Estimated by a model fitted to DFT

## film of potassium lanthanum sulfide (0001) on strontium sulfide (100)
ML-r²SCAN+rVV10 results
work of separation: 0.2 J/m²

## film of Ba$_5$Ta$_4$O$_{15}$(0001) on terbium phosphate (110)
ML-r²SCAN+rVV10 results
work of separation: 0.8 J/m²

## film of YbPd(110) on CoPt(101)
ML-r²SCAN+rVV10 results
work of separation: 2.8 J/m²

## film of Ta$_3$B$_2$(111) on nickel monoaluminide (111)
ML-r²SCAN+rVV10 results
work of separation: 4.8 J/m²

## film of bismuth ferrite (11$\bar{2}$0) on Zn$_3$Mo$_2$O$_9$(001)
ML-r²SCAN+rVV10 results
work of separation: 1 J/m²

## film of MgPd(100) on nickel monoaluminide (110)
ML-r²SCAN+rVV10 results
work of separation: 3.2 J/m²

## Im-3m Cs(110) on R-3m Sr2NI(10-14)
ML-r²SCAN+rVV10 results
remark: this method failed a lab check: work of separation
work of separation: 0.2 J/m²

## film of Gd$_3$BiO$_3$(20$\bar{1}$) on strontium tungstate (112)
ML-r²SCAN+rVV10 results
work of separation: 1.3 J/m²